Values estimated by a neural network for possibly hypothetical materials (not first-principles results).

Calculations on Cu2CdSiTeS3 (space group Pmn21) with ML-r²SCAN yield a mean lattice thermal conductivity with one isotope of each element at 300 K by the Boltzmann equation in r2SCAN of 3.00 W/(m K). With ML-r²SCAN+U, we obtain for FeMnF₆ (space group No. 2) (at 300 K) an isotopically pure lattice thermal conductivity of 5.3 W/(m K).